# Neural-network predictions for materials that may not exist

We ran ML-r²SCAN+rVV10 with HSE06 band edges on Fm-3m ScSb(100) on P-3m1 HfSe2(0001) (remark: this method failed a lab check) and found that its n-SBH is 0.12 eV. We ran ML-r²SCAN+rVV10 on rhombohedral SbSiTe3 (R-3, No. 148) and found that its average lattice thermal conductivity κ_L at 300 K without isotope scattering (Boltzmann transport equation, r2SCAN) is 2.07 W m⁻¹ K⁻¹. When triclinic AlCdIO6 (P1, No. 1) is calculated with ML-DFT-r2SCAN (remark: without LO-TO splitting), the highest Γ-point phonon frequency is 794 cm^-1. We ran ML-DFT-HSE06 on non-crystalline Si0.68La0.28Sr0.04O1.82 (remark: a learned potential made the glass) and found that its predicted band gap including tail states is 5.78 eV. We ran ML-DFT-r2SCAN on trigonal InAl2Sc3O2 (P-3m1, No. 164) and found that its plasma frequency ω_p is 3.58 eV. When NiSi2 (111)/1L GeS is calculated with ML-r²SCAN+rVV10, the unrelaxed work of adhesion is 1.08 J/m². When Ba0.5Pb0.5TiO3/KTaO3 on Ba0.5Pb0.5TiO3(001) is calculated with an ML model of a dielectric-dependent hybrid + SOC (remark: this method failed a lab check), the VBM of the first layer relative to the second layer is 0.99 eV. We ran ML-DFT-r2SCAN on monoclinic Cr6Co21Sc2 (Pm, No. 6) and found that its plasma frequency ω_p is 2.21 eV. When the (001) surface of Ba2LiZr2BiS8 (P21) is calculated with ML-r²SCAN+rVV10, the VBM depth below vacuum is 5.42 eV. We ran ML-DFT-r2SCAN on Hf/Zn site exchange in hexagonal Zn2Hf (P6_222, No. 180) (charge: 0) and found that its energy cost of swapping two nearby atoms is 2.02 eV. When monoclinic Ti17S18 (C2, No. 5) is calculated with ML-DFT-r2SCAN, the bulk modulus K is 131 GPa. We ran ML-r²SCAN+rVV10 on non-crystalline Ga0.55Si0.32Ta0.13O1.79 (remark: a learned potential made the glass) and found that its Young's modulus of elasticity is 79 GPa.